# Neural-network predictions

compound  symmetry  case  theory  remark  result
BaZrN2  P4/nmm  Ru on Zr's site, in the growth that favours it most  ML-r2SCAN with HSE06 band edges  further charges may be stable  defect formation energy at mid-gap 2.23 eV
TlCaP3O9  P-6c2  Ca–Tl antisite pair, charge: 0  ML-r²SCAN  -  formation energy of a close antisite pair 1.17 eV
Sr3P2O8 (01-15) on TaBO4 (100)  -  -  ML-r2SCAN+rVV10 with HSE06 band edges  -  valence band step from TaBO4 to Sr3P2O8 -0.11 eV
HfSiO4  I41/a  neutral oxygen-site vacancy, O-rich chemical potentials  ML-HSE06  -  energy of formation 6.22 eV